Properties predicted by machine learning for known or invented materials (not simulated directly):

When the (001) facet of CsInBi (P4/nmm) is calculated with ML-r2SCAN+rVV10, the surface energy is 0.16 J m⁻².

When a neutral missing Te atom ($\mathrm{V_{Te}}$) in La$_5$Ge$_2$Te$_2$ (Cmce) (Te-rich conditions) is calculated with ML-r2SCAN+rVV10, the ΔE$_f$ is 4.54 eV.

When Bi$_{24}$AsPO$_{41}$ (P$\bar{1}$) is calculated with ML-DFT (r2SCAN) (remark: without LO-TO splitting), the highest-frequency Γ mode without LO–TO splitting is 819 cm-1.

We ran ML-DFT (r2SCAN) on NiSi on 4H-SiC(0001) and found that its interfacial energy σ is 1.94 J m⁻².

We ran ML-DFT (r2SCAN) on Ca6Pt2Al (Immm) and found that its E$_{form}$ is -0.58 eV/atom.

When the (010) facet of CuHg$_2$MgO$_4$ (P2/c) is calculated with ML-DFT (r2SCAN), the surface energy is 0.51 J m⁻².

We ran ML-DFT (r2SCAN) on SrAu$_4$Ag$_2$ (P4$_2$/mnm) and found that its modulus of rigidity (G) is 21.9 GPa.

When the (11$\bar{1}$) facet of RbYF$_4$·H$_2$O (C2/c) (from the bulk band edges) is calculated with ML-hybrid DFT (HSE06), the ionization potential (IP) is 8.72 eV.

We ran ML-hybrid DFT (HSE06) on a P-for-Zn substitution ($\mathrm{P_{Zn}}$) in ordered Mg$_{0.5}$Zn$_{0.5}$Se (P3m1) (remark: further charges may be stable) and found that its donor level (1+/0) above E$_v$ is 1.81 eV.

We ran ML-DFT (r2SCAN) on the (10$\bar{1}$0) facet of BaBAsO (P6$_3$mc) and found that its surface energy is 0.46 J m⁻².

We ran ML-r2SCAN+rVV10 with HSE06 band edges on NaCl-type ThGe(100) on a cubic Cu$_3$TaS$_4$(110) substrate, fit 2 (remark: this method failed a lab check) and found that its Schottky barrier height for electrons is 1.15 eV.

When a-Ti$_{0.9}$Nb$_{0.1}$O$_{2.05}$ on top of monolayer MoTe$_2$ is calculated with ML-r2SCAN with hybrid band edges (remark: a learned potential made the glass; this method failed a lab check), the conduction band offset (CBO, the insulator relative to the semiconductor) is -0.17 eV.

When Ca$_3$Y$_2$Cu$_5$Mo$_{10}$ (P6$_3$/mmc) is calculated with ML-DFT (r2SCAN), the incompressibility is 120 GPa.

We ran ML-r2SCAN+rVV10 on hexagonal MoS$_2$(0001) with a hexagonal K$_3$As(10$\bar{1}$0) overlayer, fit 2 (remark: this method failed a lab check) and found that its W$_{sep}$ is 0.40 J m⁻².

We ran ML-r2SCAN+rVV10 on a-IGO (In:Ga = 56:44) (remark: a learned potential made the glass) and found that its Young's modulus is 112 GPa.

We ran ML-DFT (r2SCAN) on a dilute Ru solute in Pt (P6$_3$/mmc) and found that its ΔH$_{sol}$ (elemental solute reference) is -0.12 eV.

We ran ML-r2SCAN+rVV10 on the (001) facet of ScTa$_6$C$_3$S$_6$ (C2/m) and found that its surface energy is 0.98 J m⁻².

We ran ML-r2SCAN+rVV10 with HSE06 band edges on the cubic SrF$_2$(111)/α-CdP$_2$(100) heterointerface and found that its valence band offset (film relative to the substrate) is -5.11 eV.

We ran ML-r2SCAN+rVV10 on orthorhombic NbB(001) with a tetragonal PdHg(110) overlayer (remark: this method failed a lab check) and found that its W$_{sep}$ is 2.84 J m⁻².

When hexagonal Zr(0001) on a tetragonal BaSrTi$_2$O$_6$(110) [perovskite (100)] substrate is calculated with ML-r2SCAN+rVV10 with HSE06 band edges (remark: this method failed a lab check), the Schottky barrier height for electrons is 0.06 eV.

When the (111) facet of Sr$_2$BeAs$_2$ (Pmmn) is calculated with ML-r2SCAN+rVV10, the surface energy is 0.74 J m⁻².

When a-Te-P-Se (17 at.% P and 6 at.% Se, balance Te) is calculated with ML-r2SCAN with HSE06's shift (remark: a learned potential made the glass; this method failed a lab check), the estimated Tauc gap is 0.53 eV.

When a Te-on-Al antisite ($\mathrm{Te_{Al}}$) in Al$_5$As$_3$Te$_3$ (Pmm2) is calculated with ML-DD-RSH-CAM (remark: further charges may be stable), the acceptor level (0/1-) above E$_v$ is 0.54 eV.

We ran ML-r2SCAN+rVV10 on a-P-Ga-Hf (19 at.% Ga and 15 at.% Hf, balance P) (remark: a learned potential made the glass) and found that its E$_{form}$ is -0.53 eV/atom.